A machine-learned model estimated all of the following values to approximate the stated functional; they are not calculations or measurements. Some random noise has been added.

The table lists the ML-estimated hybrid DFT (HSE06) binding energy (positive if they attract) (between neutral defects) for the Ag–Hf complex (Ag_i–Hf_i) in sinoite (Si2N2O) as 0.7 eV.
As for Nb at an interstitial site at the boundary between Si(001) and a film of Tl (remark: an idealized interface), the interfacial dopant segregation energy with ML-estimated DFT (r2SCAN) comes out at about -0.67 eV.
Evaluating the energy of segregation (dopant at the optimal interface site minus dopant in the semiconductor) for the Al_Si substitutional defect at the plane of contact between LaSn3 and Si(110) (remark: an idealized interface) with ML-estimated DFT (r2SCAN) gives -1.4 eV.
ML-estimated DFT (r2SCAN) | the Ca(111)-on-TaN-terminated Ta2N(-12-11) (ε-Fe2N structure) interface carrying an amount of Cr equivalent to 1.50 ML (remark: not checked against measurements) | work of adhesion (energy per area to part the interface into relaxed surfaces, leaving the impurity where the energy is lower) | 2.37 J m⁻²
The ML-estimated hybrid DFT (HSE06) data give the binding energy of the added interstitial for the defect in diamond-cubic Ge (Fd-3m) made by adding the S interstitial to a single SnV defect (remark: all defects neutral) as 2.55 eV.
For substitutional Bi on the Si site at the junction of Al2Ti2O7 and Si(001) (remark: an idealized interface; a learned potential made the glass), the ML-estimated DFT (r2SCAN) bulk-to-interface transfer energy (dopant energy at the best interface site minus that in the semiconductor) is -0.5 eV.
ML-estimated hybrid DFT (HSE06) total complex binding energy (summed formation energies of the neutral constituents minus that of the neutral cluster) for the vacancy-dopant cluster BSeV in diamond-cubic Ge (Fd3̄m, no. 227): 2.43 eV.
We consider the C–vacancy complex (C(i)–v(S)) in tungstenite (tungsten disulphide) (P63/mmc), for which the ML-estimated hybrid DFT (HSE06) complex binding energy for neutral defects (positive = bound) is 2.8 eV.
Density functional theory with ML-estimated DFT (r2SCAN) puts the segregation energy (minimum dopant energy over interface sites minus its energy within the semiconductor) for interstitial Co at the Si(110) face beneath a layer of Nb (remark: an idealized interface) at about -2.82 eV.
The entry for a vacancy of In next to La on In's site in bixbyite In2O3 (Ia-3) records the ML-estimated hybrid DFT (HSE06) binding energy of the complex (positive = bound) for neutral defects as 0.14 eV.
Within the ML-estimated DFT (r2SCAN) approximation, the bulk-to-interface transfer energy (dopant energy at the best interface site minus that in the semiconductor) for Zn substituting for Si in the interfacial region of Zr5Te4 (relaxed from COD 8101423)/Si(110) (remark: an idealized interface) takes the value -1.34 eV.
For Cd on Si's site next to interstitial Cl in Si2N2O (Cmc21), ML-estimated hybrid DFT (HSE06) gives the pair binding energy (neutral defects, positive means attraction) as 2.3 eV.
ML-estimated hybrid DFT (HSE06) predicts the E$_b$ for neutral pair from neutral constituents (positive = bound) for a La$_{\mathrm{Al}}$-Ti$_{\mathrm{i}}$ pair in alpha-alumina to be 0.8 eV.
For a selenium–sulfur defect pair (Se_Te–S_i) in CdTe, we find the ML-estimated hybrid DFT (HSE06) Eb (neutral pair from neutral constituents, positive if bound) to be 0.32 eV.
Modelling the Mg2Zn2V cluster in diamond cubic Si (Fd-3m) with ML-estimated hybrid DFT (HSE06), one finds that the total complex binding energy (summed formation energies of the neutral constituents minus that of the neutral cluster) is 6.30 eV.
With ML-estimated hybrid DFT (HSE06), the binding energy for neutral pair from neutral constituents (energy released on pairing) for Ge on C's site next to interstitial H in C (Fd-3m) is about 0.5 eV.
The value we adopt for the ML-estimated DFT (r2SCAN) bulk-to-interface transfer energy (dopant energy at the best interface site minus that in the semiconductor) of the Na_i defect at the buried interface of FeCo2Si-covered Si(110) (remark: an idealized interface) is -1.3 eV.
The short answer is that the ML-estimated DFT (r2SCAN) work of adhesion (energy per area to part the interface into relaxed surfaces, leaving the impurity where the energy is lower) for an overlayer of Sr(111) on TaN-terminated Ta2N(-12-11) (ε-Fe2N structure) with 2.9e14 S atoms per square centimetre at the buried interface (remark: not checked against measurements) is 1.3 J m⁻².
